ML estimates for known or invented materials:

Within ML-r²SCAN, Y$_2$ScPt$_5$ (space group Pbam, no. 55) is found to have a formation energy with SOC of -1.22 eV atom⁻¹.
Within ML-r²SCAN, HgSnS2 (space group R-3m) is found to have an E$_{coh}$ (SOC) of 2.60 eV atom⁻¹.
DyAuPb (space group P-62m) was studied in ML-r²SCAN, where its spectral width of the hyperbolic regime equals 0.000 eV.
Within ML-r²SCAN, Sc$_6$FeSn$_3$Ge$_7$ (space group P6$_3$/mmc, no. 194) is found to have a perceptual lightness L* of 78.2.